Machine-learning estimates for known or invented materials.

With ML-r2SCAN+rVV10, we obtain for the (010) surface of Rb2PuF5 [Pnma] (from the bulk band edges) an ionization potential of 3.0 eV.
Calculations on the (100) facet of Zn2GeO4 (zinc germanate) [I-42m] (from the bulk band edges) with ML-r2SCAN yield an ionization potential of 8.5 eV.
Calculations on Hg2Sn2CuNa7F25(1-34) surface [P1] (from the bulk band edges) with ML-r2SCAN yield an ionization potential of 8.3 eV.
With ML-HSE06, we obtain for the (101) surface of AgMg2AlSe4 [I-42m] (from the bulk band edges) an ionization potential of 6.5 eV.
With ML-r2SCAN+rVV10, we obtain for BiSbTe3(100) surface [C2/m] (from the bulk band edges) an ionization potential of 4.9 eV.
With ML-r2SCAN, we obtain for GaAl3Si2Se2(001) surface [P21] (from the bulk band edges) an ionization potential of 5.4 eV.
With ML-HSE06, we obtain for HgSn4Co4As4Se3S6(1-12) surface [P1] (from the bulk band edges) an ionization potential of 5.7 eV.
Calculations on Ti7MgK3O16(01-1) surface [P1] (from the bulk band edges) with ML-r2SCAN yield an ionization potential of 2.8 eV.
With ML-HSE06, we obtain for CaK3HAs2O8(310) surface [C2/m] (from the bulk band edges) an ionization potential of 7.1 eV.
Calculations on the (0001) surface of Ba3La10SnO20 [P3] (from the bulk band edges) with ML-HSE06 yield an ionization potential of 4.7 eV.
Calculations on the (110) facet of Mg2As2O7 (magnesium pyroarsenate) [C2/m] (from the bulk band edges) with ML-r2SCAN yield an ionization potential of 8.1 eV.
With ML-r2SCAN, we obtain for WMnCs3FrCl12(201) surface [C2] (from the bulk band edges) an ionization potential of 5.9 eV.
Calculations on Mn2Y2O3S2(100) surface [I-4m2] (from the bulk band edges) with ML-r2SCAN yield an ionization potential of 4.3 eV.
Calculations on Hf3Tm4O12(110) surface [P-1] (from the bulk band edges) with ML-HSE06 (remark: 4f levels left out) yield an ionization potential of 6.9 eV.
With ML-HSE06, we obtain for KSi3As2P(110) surface [Pbam] (from the bulk band edges) an ionization potential of 4.3 eV.
With ML-r2SCAN, we obtain for OsSr2H6(331) surface [Fm-3m] (from the bulk band edges) an ionization potential of 4.1 eV.
Calculations on CsBSeS(201) surface [P2] (from the bulk band edges) with ML-HSE06 yield an ionization potential of 5.3 eV.
With ML-r2SCAN+rVV10, we obtain for the (10-2) surface of C6H12N2O6V2Zn2 [P21/c] (from the bulk band edges) an ionization potential of 6.6 eV.
Calculations on ZnMgSrSbAs(010) surface [Cmc21] (from the bulk band edges) with ML-r2SCAN+rVV10 yield an ionization potential of 3.0 eV.
With ML-r2SCAN+rVV10, we obtain for Y2Ge3Te6(001) surface [C2/m] (from the bulk band edges) an ionization potential of 4.9 eV.
With ML-r2SCAN, we obtain for LiFrF2(010) surface [C2/c] (from the bulk band edges) an ionization potential of 6.4 eV.
With ML-HSE06, we obtain for TaO5As(001) surface [P212121] (from the bulk band edges) an ionization potential of 10.6 eV.
With ML-HSE06, we obtain for Co2TeO4(110) surface [I4/m] (from the bulk band edges) an ionization potential of 5.8 eV.
Calculations on Al2Mg2TeSe3S(112) surface [I-42d] (from the bulk band edges) with ML-r2SCAN yield an ionization potential of 6.4 eV.
Calculations on ScGd3O6(21-34) surface [R-3] (from the bulk band edges) with ML-r2SCAN yield an ionization potential of 5.2 eV.
With ML-HSE06, we obtain for AgSON(10-1) surface [C2/c] (from the bulk band edges) an ionization potential of 6.1 eV.
Calculations on BiSb2P3O12(001) surface [P21/c] (from the bulk band edges) with ML-r2SCAN yield an ionization potential of 6.9 eV.
With ML-r2SCAN, we obtain for the (111) facet of EuAl3(BO3)4 (europium aluminum borate) [C2] (from the bulk band edges) an ionization potential of 7.2 eV.
Calculations on Zn2GeS4(100) surface [Pnma] (from the bulk band edges) with ML-r2SCAN yield an ionization potential of 6.9 eV.
With ML-r2SCAN, we obtain for the (101) facet of ZnSiP2 (zinc silicon phosphide) [I-42d] (from the bulk band edges) an ionization potential of 5.2 eV.
With ML-r2SCAN+rVV10, we obtain for the (1-10) surface of Si11H10Cl2AuIN2S2 [P-1] (from the bulk band edges) an ionization potential of 5.7 eV.
With ML-HSE06, we obtain for the (110) surface of Co6Cr2O15 [Ccc2] (from the bulk band edges) an ionization potential of 8.0 eV.